# A fitted model's guesses for materials that may not exist (not first-principles results)

ML-r²SCAN+rVV10 with HSE06 band edges run on cubic InP (100) on hexagonal WSe2 (0001) finished: valence band lineup (InP measured from WSe2) = 0.39 eV
ML-r²SCAN+rVV10 with HSE06 band edges run on tetragonal Na2HgO2 (001) on cubic ErNiSb (110) (remark: 4f levels left out) finished: valence band lineup (Na2HgO2 measured from ErNiSb) = -1.84 eV